## Ge46As24Nb30 glass
ML-r2SCAN+rVV10 results
remark: a learned potential made the glass
density ρ: 6.49 g/cm^3

## K5(HBr2)Br4·2H2O (Pccn)
ML-hybrid DFT (HSE06) results
predicted E_g: 5.57 eV

## NbTa9 (R-3m)
ML-DFT (PBEsol) results
bulk resistivity at room temperature: 18.2 uOhm cm

## BP(111)B (F-43m)/MgSb2O6(001) (P4_2/mnm)
ML-r2SCAN+rVV10 results
remark: this method failed a lab check
work of separation W_sep: 3.66 J/m2

## CoGe4Te3S6 (P6_3/m)
ML-r2SCAN and r2SCAN+rVV10 results
static dielectric constant: 9.7

## SnMg3Nd4Ba4O15 (P-1)
ML-DFT (r2SCAN) results
E_f: -3.09 eV atom⁻¹

## 70.2ZnO–25.1HfO2–4.7In2O3 glass (mol%)
ML-DFT (r2SCAN) results
remark: a learned potential made the glass
static dielectric constant: 15.4

## CsSi3As3 (Pnma)
ML-DFT (r2SCAN) results
ε_elec from r2SCAN: 7.66